# A fitted model's guesses for real and hypothetical materials (not first-principles results)

* crystalline Ni₃Ti on HfSiO₄: ML-DFT (r2SCAN) (remark: a learned potential made the glass; this method failed a lab check) metal gate effective work function 4.36 eV
* cubic HoTe(100)/γ′-Cu₃Al(100): ML-r2SCAN+rVV10 (remark: this method failed a lab check) work of separation 1.54 J/m²
* amorphous Hf86Si14 oxide: ML-r2SCAN+rVV10 (remark: a learned potential made the glass) density (d) 8.50 g/cm^3
* CdAs2O6 (P63/mcm), temperature: 300: ML-DFT (r2SCAN) isotope-pure κph at room temperature, averaged over directions (BTE, r2SCAN) 14.2 W/m·K
* amorphous Ti₀.₄₃Sn₀.₃₄Y₀.₂₃O₁.₈₉: ML-DFT (r2SCAN) (remark: a learned potential made the glass) εs 20.1
* potassium dithionate (K₂S₂O₆) (P6₃mc): ML-DFT (r2SCAN) static dielectric constant κ 5.42
* Li₂AgIn₂ (I4₁/amd): ML-DFT (r2SCAN) Drude plasma energy ħΩ_p 5.82 eV
* W₂MoB₂ (P4/mbm): ML-DFT (r2SCAN) shear modulus μ 199 GPa